In2Ba4S2Se5 (P4/mbm, #127), barium vacancy, at the chemical potential limit most favorable to the defect by ML-r²SCAN+rVV10 with HSE06 band edges (remark: further charges may be stable) => ΔHf (EF = E_VBM + Eg/2) 0.59 eV
TiMg2GeN4 (Pmn21, #31), germanium vacancy, at the chemical potential limit most favorable to the defect by ML-r²SCAN with HSE06 band edges (remark: further charges may be stable) => ΔHf (EF = E_VBM + Eg/2) 6.94 eV
Li2CN2 (I4/mmm, #139), magnesium atom occupying a lithium lattice site, at the chemical potential limit most favorable to the defect by ML-r²SCAN with HSE06 band edges (remark: further charges may be stable) => ΔHf (EF = E_VBM + Eg/2) 0.68 eV
Be2CuCa2P3 (P63/mmc, #194), oxygen atom occupying a phosphorus lattice site, at the chemical potential limit most favorable to the defect by ML-r²SCAN with HSE06 band edges (remark: further charges may be stable) => ΔHf (EF = E_VBM + Eg/2) 2.66 eV
PbS (Fm-3m, #225), hydrogen at an interstitial site by an ML model of the study of a defect (r²SCAN+rVV10, against HSE06's band edges) (remark: further charges may be stable) => defect formation energy at mid-gap under the most favorable growth conditions 1.58 eV
Ta4ZrCa2O14 (R-3m, #166), oxygen vacancy, at the chemical potential limit most favorable to the defect by ML-r²SCAN with HSE06 band edges (remark: further charges may be stable) => ΔHf (EF = E_VBM + Eg/2) -1.43 eV
Ca2WMoO8 (I-4), Mo on W's site, in the growth that favours it most by ML-r²SCAN with HSE06 band edges (remark: further charges may be stable) => ΔHf (EF = E_VBM + Eg/2) -0.14 eV
Sb2Si4O11 (P-1, #2), arsenic atom occupying a silicon lattice site, at the chemical potential limit most favorable to the defect by ML-r²SCAN+rVV10 with HSE06 band edges (remark: further charges may be stable) => ΔHf (EF = E_VBM + Eg/2) 1.42 eV
VScO4 (I41/amd, #141), thulium atom occupying a scandium lattice site by an ML model of the study of a defect (r²SCAN, against HSE06's band edges, with one trapped carrier's self-interaction removed) (remark: further charges may be stable) => defect formation energy at mid-gap under the most favorable growth conditions 0.21 eV
UPbO4 (Pbcm, #57), arsenic atom occupying a lead lattice site, at the chemical potential limit most favorable to the defect by ML-r²SCAN with HSE06 band edges (remark: further charges may be stable) => ΔHf (EF = E_VBM + Eg/2) 1.53 eV
B7AsP6 (R3, #146), tellurium atom occupying a phosphorus lattice site, at the chemical potential limit most favorable to the defect by ML-r²SCAN+rVV10 with HSE06 band edges (remark: further charges may be stable) => ΔHf (EF = E_VBM + Eg/2) 2.46 eV
AgCaSbTe3 (P21/m, #11), oxygen atom occupying an antimony lattice site, at the chemical potential limit most favorable to the defect by ML-r²SCAN+rVV10 with HSE06 band edges (remark: further charges may be stable) => ΔHf (EF = E_VBM + Eg/2) 1.50 eV
CuLi12BaSbSe5O16 (C2/m, #12), copper vacancy, at the chemical potential limit most favorable to the defect by ML-r²SCAN with HSE06 band edges (remark: further charges may be stable) => ΔHf (EF = E_VBM + Eg/2) -0.27 eV
BeCu2GeS4 (Pm-3m, #221), antisite copper on the beryllium sublattice, at the chemical potential limit most favorable to the defect by ML-r²SCAN with HSE06 band edges (remark: further charges may be stable) => ΔHf (EF = E_VBM + Eg/2) -0.03 eV
Ti2Ba3O7 (Fmm2, #42), bismuth atom occupying a titanium lattice site, at the chemical potential limit most favorable to the defect by ML-r²SCAN with HSE06 band edges (remark: further charges may be stable) => ΔHf (EF = E_VBM + Eg/2) 0.88 eV
Na4BiIn3S8 (R-3m), Mg on Na's site, in the growth that favours it most by ML-r²SCAN+rVV10 with HSE06 band edges (remark: further charges may be stable) => ΔHf (EF = E_VBM + Eg/2) -0.08 eV